The following values are all machine-learning estimates of the named functional's results, rather than calculations or measurements. Some random noise has been added.

With the ML-estimated r2SCAN functional, the relaxed work of separation for Zn(0001)/MoSi2(110) with 1.3e15 fluorine atoms per square centimetre between film and substrate (remark: not checked against measurements) works out to about 0.63 J m⁻².
Within the ML-estimated HSE06 approximation, the interstitial trapping energy (energy before capture minus energy after, neutral charge states throughout) for interstitial gold attached to a vacant site bordered by three C in substitutional positions in diamond-cubic Ge (Fd-3m) takes the value 4.3 eV.
Question: For fluorine at an interstitial site at the Ge(111) face beneath a layer of Nb3Ge (remark: an idealized interface), what is the dopant segregation energy in ML-estimated r2SCAN? Answer: about -0.83 eV.
The ML-estimated r2SCAN+rVV10 prediction for the film-substrate work of separation (including relaxation, with the impurity remaining on the surface where it is more stable) of a layer of V(110) on a substrate of La2SiO5(-101) with chlorine impurities at 4.1e14 cm⁻² sandwiched between them (remark: this method failed a lab check: a work of adhesion's change between two substrates) is about 0.8 J m⁻².
Within ML-estimated r2SCAN+rVV10, the film-substrate work of separation (including relaxation, with the impurity remaining on the surface where it is more stable) for a layer of TiAl(101) on a substrate of baddeleyite-type HfO2(111) with hydrogen at a coverage of 0.93 ML sandwiched between them (remark: this method failed a lab check: a work of adhesion's change between two substrates) comes to 0.67 J m⁻².
At the ML-estimated HSE06 level, the binding energy for neutral pair from neutral constituents (positive = bound) for a Hf(Mg)-Te(O) pair in MgO is about -0.64 eV.
For Pt_i-F_i in rutile titanium(IV) oxide (P4_2/mnm, tetragonal), the E_bind (neutral pair from neutral constituents, isolated defects minus complex) expected from ML-estimated HSE06 is 3.06 eV.
The short answer is that the ML-estimated HSE06 binding energy of the complex (neutral defects, positive if bound) for a H interstitial defect next to a Pd interstitial defect (H_i–Pd_i) in anatase (TiO2) is 0.91 eV.
Estimated pair binding energy (neutral defects, energy released on pairing) for a substitutional Pt impurity adjacent to a N interstitial in Ge (ML-estimated HSE06): 1.25 eV.
Our ML-estimated HSE06 estimate of the association energy for neutral defects (positive if bound) for the Znᵢ–Mnᵢ center in GaInO₄Zn (P2/m, ordered alloy phase) is -0.31 eV.
This section concerns interstitial B next to interstitial Co in rutile GeO2 (P42/mnm), whose binding energy of the complex for neutral defects (energy cost of separating the pair) in ML-estimated HSE06 is about -0.6 eV.
Next is an interface between a-In0.9P0.1O1.6 and Si(001) containing an interstitial niobium atom (remark: an idealized interface; a learned potential made the glass), where ML-estimated r2SCAN puts the segregation energy per atom (most stable interface position minus a position inside the semiconductor) at -0.2 eV.
We consider Sn(100) deposited over carbon impurities at 4.4e14 cm⁻² on MoN(0001) (remark: this method has passed no lab check, and failed one on pairs that react), for which the ML-estimated r2SCAN+rVV10 relaxed work of adhesion is 1.60 J m⁻².
Evaluating the binding energy (separated minus paired, all defects neutral) for a vacant Mo site and substitutional yttrium on the Te site side by side in single-layer MoTe2 with ML-estimated HSE06 gives about 2.9 eV.
With exchange and correlation described by ML-estimated HSE06, the binding energy (positive if they attract) (between neutral defects) for Zr-site Ba adjacent to Na in an interstitial position (Ba_{Zr}–Na_{i}) in monoclinic ordered Hf0.5Zr0.5O2 (No. 7, alloy with ordered site occupancy) is 5.0 eV.
[ML-estimated HSE06] The pair binding energy for neutral pair from neutral constituents (positive if bound) for C(Sc)–Cd(Sc) in cubic Sc2O3 is 4.5 eV.
